compound  symmetry  system  method  result
trigonal RbTaTeO6  P-31c  neutral V_{O} defect, O-rich  ML-r2SCAN+U  ΔEf 2.4 eV
rhombohedral Lu12ZnBiRhO21  R-3m  -  ML-r²SCAN  formation enthalpy -3.3 eV/atom
trigonal CdVIO6  P312  -  ML-r2SCAN+U  formation enthalpy -1.3 eV/atom
Sc4SiO8  C2/m  Sc and Si on each other's sites, charge: 0  ML-r²SCAN  energy cost of swapping two nearby atoms 0.8 eV